A fitted model's guesses for known or invented materials (not first-principles results):

We ran ML-r2SCAN with HSE06 band edges on a B-for-Si substitution in TiFeRuSi (F-43m) (remark: further charges may be stable) and found that its transition level above valence band (+1/0) is 0.06 eV.

We ran ML-HSE on La on Ca's site in Ca2BiVO6 (Cmc21) (remark: further charges may be stable) and found that its transition level above valence band (+1/0) is 3.02 eV.

We ran ML-HSE on a Cl-for-O substitution in NaSr₃SbO₆ (R-3c) (remark: further charges may be stable) and found that its transition level above valence band (+1/0) is 4.18 eV.

When Y on Zr's site in Ba2ZrO4 (I4/mmm) is calculated with ML-DD-RSH-CAM (remark: further charges may be stable), the transition level above valence band (+1/0) is 1.27 eV.